# ML estimates for known or invented materials (not calculations)

Compound, Space group, Case, Method, Remark, Result
Se, R-3m, dilute V solute, ML-r2SCAN+rVV10, -, heat of solution from its element -1.71 eV
two-layer MgAsS4 slab, -, -, ML-r2SCAN+rVV10, this method failed a lab check, work of separation 0.229 J/m²
P42/mnm IrO2(100) on R-3m RbDyO2(10-14), -, -, ML-r2SCAN+rVV10, this method failed a lab check, work of separation 1.30 J/m²
film of trigonal BaZnO2(01-12) on rhombohedral perovskite PrAlO3(10-14), -, -, ML-r2SCAN+rVV10 with HSE06 band edges, 4f levels left out, valence offset (film less substrate) 0.50 eV
VS3, "P-1, No. 2", -, ML-r2SCAN+U+rVV10, -, mean electron mass 1.41 electron masses
Ra3Ca6GaSn3Pd6, C2, -, ML-DFT (r2SCAN), -, plasma frequency 2.02 eV
NbPtSi/ZnS(001) interface, -, -, ML-DFT (r2SCAN), -, interface energy 1.35 J/m²
Ac7Ga14Co3Si5, "Pmm2, No. 25", (110) facet, ML-RPBE, -, adsorption energy of CH3 by RPBE 0.46 eV
amorphous Sr53Ir47 oxide, -, -, ML-DFT (r2SCAN), a learned potential made the glass, static dielectric constant 12.9
BaLaAgSeS2, "Cmcm, No. 63", -, ML-r2SCAN+rVV10, without LO-TO splitting, top optical phonon 252 cm⁻¹
a-Be0.5Si0.5O1.09N0.27/GaN stack, -, -, ML-r2SCAN with hybrid band edges, a learned potential made the glass; this method failed a lab check, electron barrier 3.49 eV
"β-AlGaO3/β-Ga2O3 heterostructure, strained to β-Al1.5Ga0.5O3 (010)", -, -, an ML model of a dielectric-dependent hybrid + spin-orbit coupling, this method failed a lab check, electron barrier from the first layer into the second -1.19 eV
a-S0.61Sb0.21Ge0.11Te0.07, -, -, ML-r2SCAN+rVV10, a learned potential made the glass, density 3.66 g/cm³
Ni4AlSi3, R3, -, "ML-r2SCAN, quasi-harmonic to first order", -, mean linear thermal expansion at 300 K by r2SCAN 11.9 10⁻⁶/K
Pt6In6AlSi5, "R-3m, No. 166", -, ML-DFT (r2SCAN), -, bulk modulus 126 GPa
Mg3ScN3, "P6_3/mcm, No. 193", -, ML-DFT (r2SCAN), -, estimated band gap 1.77 eV
Fr2CdSe2, "Ibam, No. 72", carriers: electrons, "ML-HSE06 with spin-orbit coupling where it matters, over all directions", -, mean electron mass 0.228 electron masses
PdAl2Au2, "P-1, No. 2", (01-1) facet, ML-DFT (r2SCAN), -, adsorption energy of H by r2SCAN -0.22 eV
MgSeO4, "Pnma, No. 62", Ni at the Mg position, ML-DD-RSH-CAM, further charges may be stable, transition level above valence band (0/-1) 6.92 eV
LiSi6N4, Cc, -, ML-DFT (r2SCAN), -, energy of formation -0.82 eV per atom
RbAg2VS4, "Ama2, No. 40", Si at the vanadium position, ML-r2SCAN with HSE06 band edges, further charges may be stable, transition level above valence band (0/-1) 0.48 eV
film of tetragonal PrOBr(001) on cubic GaAs(110), -, -, ML-r2SCAN+rVV10 with HSE06 band edges, 4f levels left out, valence offset (film less substrate) -2.55 eV
α-GaF3(0001) contacted by hexagonal Co(0001), -, -, ML-r2SCAN+rVV10 with HSE06 band edges, this method failed a lab check, electron barrier 2.22 eV
BaCaAg6, "Pmm2, No. 25", -, ML-DFT (r2SCAN), -, shear modulus 17.1 GPa
Rb2BaSc9Hf6N18, "P-31m, No. 162", (0001) facet, ML-DFT (r2SCAN), -, work function 2.32 eV
Mg2ZnTe2, "I-42d, No. 122", (105) facet, ML-r2SCAN+rVV10, -, surface energy 0.43 J/m²
schafarzikite-type CoAs2O4, -, "Co–As antisite pair, charge: 0", ML-r2SCAN+U, -, energy to exchange two nearby atoms 2.51 eV
NaLaTi2O6, Imm2, -, ML-DFT (r2SCAN), -, energy of formation -3.33 eV per atom
orthorhombic Sb2S3(100) contacted by hexagonal C(0001), -, -, ML-r2SCAN+rVV10 with HSE06 band edges, this method failed a lab check, electron barrier 0.55 eV
Sr3GaSb3, Cmce, (001) surface, an ML model of the study of adsorption in HSE06+D4 (starting from r2SCAN+rVV10's structures), -, adsorption energy of S by HSE06+D4 -0.86 eV
ZnScAlO4, "Imma, No. 74", (010) facet, ML-DFT (r2SCAN), -, ionization potential 5.90 eV
Tl5SrTiVS8, "P2_12_12, No. 18", -, ML-r2SCAN+rVV10, -, energy of formation -1.03 eV per atom